Surrogate-model predictions

Calculations on KNdTe2(10-11) on a MgS(100) substrate with ML-r2SCAN+rVV10 yield a work of separation W_sep of 0.24 J/m2.
Calculations on CaMg2N2(0001) on a BaZnOS(110) substrate with ML-r2SCAN+rVV10 yield a work of separation W_sep of 1.5 J/m2.
Calculations on I4/mmm WSi2(001) on P42/mnm FeF2(001) with ML-r2SCAN+rVV10 (remark: this method failed a lab check: work of separation) yield a work of separation W_sep of 1.6 J/m2.
With ML-r2SCAN+rVV10, we obtain for Sn(101) on a MoB(001) substrate a work of separation W_sep of 2.26 J/m2.
With ML-r2SCAN+rVV10, we obtain for YNi2(110) on an AlF3(10-14) substrate (remark: this method failed a lab check: work of separation) a work of separation W_sep of 1.43 J/m2.
Calculations on Nb3Au(110) on a TeO3(01-12) substrate with ML-r2SCAN+rVV10 (remark: this method failed a lab check: work of separation) yield a work of separation W_sep of 7.52 J/m2.
Calculations on CaAgAs(10-10) on a KLaS2(10-11) substrate with ML-r2SCAN+rVV10 yield a work of separation W_sep of 0.98 J/m2.
Calculations on ThSe(100) on a LaVO4(010) substrate with ML-r2SCAN+rVV10 (remark: this method failed a lab check: work of separation) yield a work of separation W_sep of 1.04 J/m2.
With ML-r2SCAN+rVV10, we obtain for Nb4O5(201) on a Zr2InN(0001) substrate a work of separation W_sep of 3.55 J/m2.
Calculations on YCo5(11-21) on a Nb4N5(100) substrate with ML-r2SCAN+rVV10 yield a work of separation W_sep of 2.72 J/m2.
Calculations on Im-3m W(100) on Pm-3m TmTl(111) with ML-r2SCAN+rVV10 yield a work of separation W_sep of 3.21 J/m2.
Calculations on NbPd3(101) on a Zn(0001) substrate with ML-r2SCAN+rVV10 yield a work of separation W_sep of 3.21 J/m2.
With ML-r2SCAN+rVV10, we obtain for Au(110) on a TiCoSb(110) substrate (remark: this method failed a lab check: work of separation) a work of separation W_sep of 2.65 J/m2.
Calculations on Mg(0001) deposited on BN(0001) (layered boron nitride structure) with ML-r2SCAN+rVV10 (remark: this method failed its lab check) yield a work of separation W_sep of 0.23 J/m2.
Calculations on tetragonal GeO2(100) on a CaMg2N2(0001) substrate with ML-r2SCAN+rVV10 yield a work of separation W_sep of 0.91 J/m2.
With ML-r2SCAN+rVV10, we obtain for TaO2(100) on a MoN(11-20) substrate a work of separation W_sep of 2.58 J/m2.
Calculations on CaCN2(01-12) on a Li2AgSb(110) substrate with ML-r2SCAN+rVV10 yield a work of separation W_sep of 0.66 J/m2.
With ML-r2SCAN+rVV10, we obtain for Fm-3m Rh(100) on Pnma CaSnO3(100) (remark: this method failed a lab check: work of separation) a work of separation W_sep of 2.48 J/m2.
Calculations on Hf(0001) deposited on YB2(10−11) (aluminium diboride type) with ML-r2SCAN+rVV10 (remark: this method has passed no lab check, and failed one on pairs that react) yield a work of separation W_sep of 3.05 J/m2.
With ML-r2SCAN+rVV10, we obtain for WSe2(0001) on a HfO2(010) (Pbca) substrate a work of separation W_sep of 0.34 J/m2.
With ML-r2SCAN+rVV10, we obtain for TaC(100) on a cubic GaN(110) substrate (remark: this method failed a lab check: work of separation) a work of separation W_sep of 2.41 J/m2.
With ML-r2SCAN+rVV10, we obtain for LaCu2(10-11) on a ZrOS(110) substrate (remark: this method failed a lab check: work of separation) a work of separation W_sep of 1.52 J/m2.
Calculations on Pb(100) on a CaAgAs(10-10) substrate with ML-r2SCAN+rVV10 (remark: this method failed a lab check: work of separation) yield a work of separation W_sep of 1.21 J/m2.
Calculations on GdVO4(100) on a cubic ZrO2(111) substrate with ML-r2SCAN+rVV10 yield a work of separation W_sep of 1.21 J/m2.